Predictions of a model fitted to DFT (not calculations)

ML-HSE06 run on Ba₃In₂O₆ (space group I4/mmm), F-for-O substitution (remark: further charges may be stable) finished: ε(0/+) − E_v = 2.09 eV
ML-r2SCAN+rVV10 run on amorphous Ti41Hf31Zr28 oxide (remark: a learned potential made the glass) finished: elastic modulus (E) = 135 GPa
ML-r2SCAN with HSE06 band edges run on Sc₂Si₂O₇ (space group Fd3̄m), Fe-for-Sc substitution (remark: further charges may be stable) finished: ε(−/0) − E_v = 3.14 eV
ML-r2SCAN+rVV10 run on amorphous Si64Ga24W12 oxide (remark: a learned potential made the glass) finished: formation energy = -2.61 eV/atom
ML-r2SCAN+rVV10 with HSE06 band edges run on interface between Au(111) and LaGaO₃(100) finished: E_c − E_F at the interface = 2.56 eV
ML-r²SCAN run on H-terminated diamond(110)–Pt₅Ga₃ interface finished: interface energy per unit area = 0.24 J m⁻²
ML-r2SCAN+rVV10 with HSE06 band edges run on Pd(100)/ML BiOI contact (remark: this method failed a lab check) finished: E_c − E_F at the interface = -0.24 eV
ML-r²SCAN run on non-crystalline Si₀.₇₅Sr₀.₁₆B₀.₀₉O₁.₀₉₃N₀.₄₆₈ (remark: a learned potential made the glass) finished: ε_s = 6.79
ML-r²SCAN run on a-W₆₅Ni₃₅ (remark: a learned potential made the glass; the modulus is about 15% above a fully relaxed glass's) finished: elastic modulus (E) = 202 GPa
ML-r2SCAN on a learned potential's paths run on Mg2NiPt5Si2 (space group P4/mbm), Si migration by the vacancy mechanism, path: the easiest finished: migration energy = 1.75 eV
ML-r2SCAN+rVV10 run on bilayer ScCl₂ (remark: this method failed a lab check) finished: energy per unit area required to separate the layers = 0.191 J m⁻²
an ML model of the study of a defect (r2SCAN, against HSE06's band edges) run on Ac₃Sc₂AsS₆ (space group Cmc2₁), H at an interstitial site (remark: further charges may be stable) finished: defect formation energy at mid-gap under the most favorable growth conditions = 0.99 eV
ML-r2SCAN with HSE06 band edges run on Cu3P4S3Br3 (space group Pnma), interstitial H (remark: further charges may be stable) finished: ε(0/+) − E_v = 0.73 eV
ML-r²SCAN run on Li₂Co₂Si₃O₁₀·2H₂O (space group Fdd2) finished: K_0 = 75 GPa
ML-r2SCAN+rVV10 run on Sn (space group R3̄m), isolated Au impurity finished: enthalpy of dissolution of the solute from its elemental form = 0.45 eV
ML-HSE06 with spin–orbit coupling run on junction between Ga₀.₉₃₇₅In₀.₀₆₂₅P and AlP, strained to GaP₀.₈₁₂₅Sb₀.₁₈₇₅ (001) (remark: this method failed a lab check) finished: conduction band discontinuity ΔE_c (positive if higher in the second layer) = -0.48 eV